A fitted model's guesses for possibly hypothetical materials

Task: estimate the ML-r²SCAN shifted to the HSE06 gap result for Na₃Sr₂RuO₆ [No. 12].
Answer: refractive index n (λ = 589 nm) 2.1

Q: What does an ML model of an independent-particle absorption spectrum (r²SCAN+rVV10, shifted to HSE06's gap) give for ZnGeTe₂ [No. 62]?
A: The refractive index n (λ = 589 nm) is 4.4.

Q: What does ML-r²SCAN+U shifted to the HSE06 gap give for ZrMn₉Pb₂O₂₄ [No. 4]?
A: The refractive index n (λ = 589 nm) is 2.6.

Task: estimate the ML-r²SCAN shifted to the HSE06 gap result for Li₂Zn₂AsP [No. 164].
Answer: refractive index n (λ = 589 nm) 3.6

Task: estimate the ML-r²SCAN+U shifted to the HSE06 gap result for MnSnH₆ [No. 148].
Answer: refractive index n (λ = 589 nm) 2.5

Task: estimate the ML-r²SCAN shifted to the HSE06 gap result for RbNiF₄ [No. 15].
Answer: refractive index n (λ = 589 nm) 1.7

Q: What does ML-r²SCAN shifted to the HSE06 gap give for MgTiO₃ [No. 9]?
A: The refractive index n (λ = 589 nm) is 2.1.

Task: estimate the ML-r²SCAN+rVV10 shifted to the HSE06 gap result for C₈H₁₄MgBr₄O₈ [No. 14].
Answer: refractive index n (λ = 589 nm) 1.7

Task: estimate the ML-r²SCAN+rVV10 shifted to the HSE06 gap result for Ti₈H₈Cl₂CuBr₄O₈ [No. 15].
Answer: refractive index n (λ = 589 nm) 2.2

Q: What does ML-r²SCAN+rVV10 shifted to the HSE06 gap give for Fr₃NaBr₄ [No. 65]?
A: The refractive index n (λ = 589 nm) is 1.7.

Q: What does ML-r²SCAN+U+rVV10 shifted to the HSE06 gap give for Rb₂TcOCl₅ [No. 107]?
A: The refractive index n (λ = 589 nm) is 1.9.

Q: What does ML-r²SCAN+rVV10 shifted to the HSE06 gap give for Cs₂Na₂SnI₃Br₃ [No. 115]?
A: The refractive index n (λ = 589 nm) is 2.2.

Task: estimate the ML-r²SCAN shifted to the HSE06 gap result for K₂GdAu₄SeF₁₅ [No. 9].
Answer: refractive index n (λ = 589 nm) 1.7

Q: What does ML-r²SCAN+rVV10 shifted to the HSE06 gap give for ReSb₃O₅F₁₂ [No. 4]?
A: The refractive index n (λ = 589 nm) is 1.7.

Task: estimate the ML-r²SCAN+rVV10 shifted to the HSE06 gap result for C₁₀H₁₀CdS₄N₂ [No. 2].
Answer: refractive index n (λ = 589 nm) 1.9

Task: estimate the ML-r²SCAN shifted to the HSE06 gap result for CaCuF5 [Imma].
Answer: refractive index n (λ = 589 nm) 1.7

Task: estimate the ML-r²SCAN shifted to the HSE06 gap result for Ba(NO₂)₂·H₂O [No. 170].
Answer: refractive index n (λ = 589 nm) 1.7

Task: estimate the ML-r²SCAN+rVV10 shifted to the HSE06 gap result for PbNbO₃F [No. 14].
Answer: refractive index n (λ = 589 nm) 2.2

Task: estimate the ML-r²SCAN+U shifted to the HSE06 gap result for Li₂InCrF₈ [No. 65].
Answer: refractive index n (λ = 589 nm) 1.5

Q: What does ML-r²SCAN shifted to the HSE06 gap + SOC give for CsSr2Br5 [Immm]?
A: The refractive index n (λ = 589 nm) is 1.8.

Task: estimate the ML-r²SCAN+U shifted to the HSE06 gap result for TaTiSe₃O₁₀ [No. 76].
Answer: refractive index n (λ = 589 nm) 2.0

Task: estimate the ML-r²SCAN shifted to the HSE06 gap result for RbAg₃Cu(CN)₆ [No. 149].
Answer: refractive index n (λ = 589 nm) 1.8

Task: estimate the ML-r²SCAN+rVV10 shifted to the HSE06 gap result for GeSiH3 [P-3].
Answer: refractive index n (λ = 589 nm) 2.5

Task: estimate the ML-r²SCAN+rVV10 shifted to the HSE06 gap result for KBeBr3 [C2/m].
Answer: refractive index n (λ = 589 nm) 1.8

Task: estimate the ML-r²SCAN shifted to the HSE06 gap result for CaLa₂O₄ [No. 62].
Answer: refractive index n (λ = 589 nm) 2.0

Task: estimate the ML-r²SCAN+rVV10 shifted to the HSE06 gap result for Sr₆Zn₃As₂PN₃ [No. 147].
Answer: refractive index n (λ = 589 nm) 3.2

Task: estimate the ML-r²SCAN shifted to the HSE06 gap result for K₂Pb₂Ti₂O₇ [No. 164].
Answer: refractive index n (λ = 589 nm) 2.0

Q: What does ML-r²SCAN+U shifted to the HSE06 gap give for CaFe(SeO₄)₂ [No. 148]?
A: The refractive index n (λ = 589 nm) is 1.9.

Task: estimate the ML-r²SCAN shifted to the HSE06 gap result for Sr₂CuCrO₃Se [No. 129].
Answer: refractive index n (λ = 589 nm) 2.4

Task: estimate the ML-r²SCAN+U shifted to the HSE06 gap result for Fe₃AsO₆ [No. 146].
Answer: refractive index n (λ = 589 nm) 2.6

Task: estimate the ML-r²SCAN+U+rVV10 shifted to the HSE06 gap result for NaMn5H12 [C2/m].
Answer: refractive index n (λ = 589 nm) 3.0

Task: estimate the ML-r²SCAN shifted to the HSE06 gap result for RbHo(CO₃)F₂ [No. 70].
Answer: refractive index n (λ = 589 nm) 1.6